Machine-learning estimates for real and hypothetical materials.

Within an ML model of the study of adsorption in HSE06 (starting from r²SCAN's structures), the (051) surface plane of Mn-Al-Sn compound Mn2AlSn (space group Imm2) is found to have an adsorption energy of H by HSE06 of -0.50 eV.

The (10-13) surface of Ba5Al10P2Rh5 (space group P-6m2) was studied in ML-RPBE, where its adsorption energy of H by RPBE equals -0.40 eV.